README: all listed values are machine-learned estimates of what the stated method would give and should not be cited as calculations or measurements. Some random noise has been added.

The table lists the ML-estimated HSE06 attachment energy (one extra neutral interstitial joining a neutral cluster, positive if bound) for germanium containing an interstitial N atom attached to a monovacancy with four B substituted in its first shell as 4.06 eV.
The ML-estimated HSE06 functional places the sequential binding energy (energy with which the preformed neutral cluster holds one further neutral interstitial) for the S interstitial attached to the Te2V complex in Ge at 2.08 eV.
Note that the ML-estimated HSE06 overall cluster binding energy (all species neutral, positive when more stable than the fully separated parts) for the InSnV complex in Ge is 1.72 eV.
Within the ML-estimated r2SCAN approximation, the segregation energy (best interface site versus semiconductor bulk, negative values favour pile-up) for C at an interstitial site at the PdAs2 (relaxed from COD 9012346)/Si(001) interface (remark: an idealized interface) takes the value -1.9 eV.
For the segregation energy (dopant energy at the best interface site minus that inside the semiconductor) of the Te_Si substitutional defect at the Si(001) face beneath a layer of amorphous Y2O3 (remark: an idealized interface; a learned potential made the glass), ML-estimated r2SCAN yields -0.06 eV.
In the case of an extra Ta atom between lattice sites as a nearest neighbour of one Pd atom in place of a host Ge atom in SiGe, ordered as zinc blende (the real alloy is random) (remark: all defects neutral), the defect-defect binding energy from ML-estimated HSE06 is 2.07 eV.
As for a pair of adjacent defects in monolayer MoS2 comprising substitutional Sr on the Mo site and the Te_S substitutional defect (remark: all defects neutral), the binding energy with ML-estimated HSE06 comes out at about 0.4 eV.
The ML-estimated r2SCAN functional places the interface segregation energy (lowest-energy interface site minus semiconductor bulk site) for the Al-on-Si substitution located at the SiGe(110)/Y3Si5 (AlB2 type with ordered vacancies) boundary (remark: an idealized interface) at about -0.8 eV.
